# A fitted model's guesses for possibly hypothetical materials

ML-DFT-r2SCAN run on Ru2Al2Si (I4mm) finished: plasma energy = 2.73 eV